# Predictions of a model fitted to DFT for known or invented materials

| Crystal | Symmetry | Theory | Remark | Estimated lowest direct bandgap [eV] |
|---|---|---|---|---|
| Na$_3$Tl$_3$Cr$_2$F$_{12}$ | Pc | ML-r2SCAN+U | - | 3.15 |
| PtGe$_2$O$_6$ | C2 | ML-r²SCAN | - | 2.43 |
| Li$_2$AgBiCl$_6$ | R3 | ML-HSE06 | - | 4.40 |
| Na$_2$ZrSe$_2$S | C2/m | ML-r²SCAN | - | 1.98 |
| Hg$_2$HfF$_8$ | Ibam | ML-HSE06 | - | 4.12 |
| K$_9$Ce$_3$Nd$_2$Pu$_4$Te$_{18}$ | P2/c | ML-HSE06 | 4f levels left out | 1.82 |
| C5H5BClNO2 | P21/c | ML-HSE06 | - | 4.52 |
| Al2GeSb2 | P21 | ML-HSE06 | - | 1.32 |
| Zn$_2$Sr$_3$O$_8$ | C2/m | ML-HSE06 | - | 4.04 |
| FeTi(SO$_4$)$_3$ | R3c | ML-HSE06 | - | 2.31 |
| TeCeBO$_4$ | Pnma | ML-HSE06 | - | 3.10 |
| TlSrPbBiAsF5 | Pm | ML-HSE06 | - | 1.42 |